Estimated by a model fitted to DFT

estimated HSE06 run on monoclinic HfO2, nearest-neighbor pair of interstitial H and Ti in place of one Hf atom (remark: shallow levels aren't counted) finished: transition level above valence band (0/-2) = 4.39 eV